Values estimated by a neural network for possibly hypothetical materials (not simulated directly):

crystal, symmetry, method, modulus of rigidity [GPa]
Ba3Hf2O7, P21/m, ML-r2SCAN+U, 61